Values estimated by a neural network for real and hypothetical materials (not first-principles results).

BaAu2Ga5 (space group Immm), (001) surface by an ML model of the study of adsorption in HSE06+D4 (starting from r2SCAN's structures) → energy of adsorption of hydrogen from D4-corrected HSE06 -0.10 eV
PdIn/Ge(110) interface by ML-r2SCAN with HSE06 band edges (remark: this method failed a lab check) → Schottky barrier Φn 0.62 eV